Wherever a method is named below, the value is a machine-learned estimate of what it would give, not a calculation or measurement. Some random noise has been added.

The short answer is that the estimated r2SCAN+rVV10 relaxed work of separation for the Ir(111)/V-ended VB2(0001) (aluminium diboride structure) junction incorporating O at a coverage of 1/4 ML (remark: this method has passed no lab check, and failed one on pairs that react) is 3.5 J/m2.
We consider HfO2(101) (tetragonal zirconia structure) coated with Ta(110), with an amount of B equivalent to 0.44 ML at the boundary (remark: this method failed a lab check: a work of adhesion's change between two substrates), for which the estimated r2SCAN+rVV10 relaxed interfacial work of separation is 2.5 J/m2.
With exchange and correlation described by estimated r2SCAN+rVV10, the relaxed work of separation (cost per unit area of detaching the film, with the impurity on the more favourable face) for La(001)/A-type sesquioxide-type La2O3(0001) with Mn at 1.00 monolayer coverage between film and substrate (remark: this method failed a lab check: a work of adhesion's change between two substrates) is 1.0 J/m².
For RuAl(110) in contact with HfO2(111) (baddeleyite structure) across an interface containing Mg at 4.1 atoms per nm² (remark: this method failed a lab check: a work of adhesion's change between two substrates), we find the estimated r2SCAN+rVV10 separation energy per unit area (after relaxation, impurity kept on the side that minimizes the energy) to be 1.36 J/m2.
Within estimated r2SCAN+rVV10, the relaxed film-substrate work of separation for Pd(111) on SnO2(110) (rutile structure) with 3.1 Cr atoms per square nanometre where the two meet (remark: this method failed a lab check: a work of adhesion's change between two substrates) comes to 1.8 J/m².
Turning to Ru(0001) deposited over an amount of N equivalent to 0.77 ML on B-type pentoxide-type Ta2O5(100) (remark: this method failed a lab check: a work of adhesion's change between two substrates), the estimated r2SCAN+rVV10 interfacial work of separation amounts to 0.5 J/m2.
Estimated relaxed separation work (lower of the values for leaving the impurity on the film or on the substrate) for the Sn(100)/PtSi(111) (MnP structure) junction incorporating Si at a coverage of 1.14 ML (remark: not checked against measurements) (estimated r2SCAN): 0.85 J/m².
The estimated r2SCAN data give the impurity-modified work of separation for a layer of Cu(001) on a substrate of CoSi(110) (FeSi structure) with a sheet density of 3.7e14 Cl atoms per cm² sandwiched between them (remark: not checked against measurements) as 0.6 J/m².
The estimated r2SCAN result for the relaxed work of separation (impurity left on the energetically preferred surface) of the Rh(111)/β-gallia-type Ga2O3(010) interface after the addition of 1.2e15 atoms/cm² of O (remark: not checked against measurements) is 0.4 J/m².
The short answer is that the estimated r2SCAN+rVV10 work of adhesion (energy per area to part the interface into relaxed surfaces, leaving the impurity where the energy is lower) for an interface holding F at 7.9 atoms per nm² between Bi(0001) and NiSi(111) (MnP structure) (remark: this method has passed no lab check, and failed one on pairs that react) is about 0.58 J/m2.
The relaxed interfacial work of separation obtained with estimated r2SCAN+rVV10 for W(110) deposited over P at 5.7 atoms per nm² on YF3(001) (β-YF3 structure) (remark: this method failed a lab check: a work of adhesion's change between two substrates) is 0.7 J/m².
Turning to an interface holding Mg at a dose of 3.9e14 cm^-2 between Cu(111) and Ru-ended RuSi(111) (caesium chloride structure) (remark: not checked against measurements), the estimated r2SCAN work of separation (relaxed, with the impurity staying on whichever surface gives the lower energy) amounts to 2.4 J/m2.
Q: What is the estimated r2SCAN work of separation for Cu(111) bonded to anti-anatase-type Mo2N(001) with 12.0 H atoms per square nanometre in between (remark: not checked against measurements)? A: about 1.7 J/m².
Turning to the RuAl(110)/MnP-type NiGe(011) interface with 0.59 ML of B (remark: not checked against measurements), the estimated r2SCAN work of adhesion (energy per area to part the interface into relaxed surfaces, leaving the impurity where the energy is lower) amounts to about 2.42 J/m².
Estimated r2SCAN puts the work of separation for an overlayer of Ga(010) on AlF3(10-10) (rhombohedral trifluoride structure) with 12.5 atoms/nm² of P at the buried interface (remark: not checked against measurements) at 0.1 J/m².
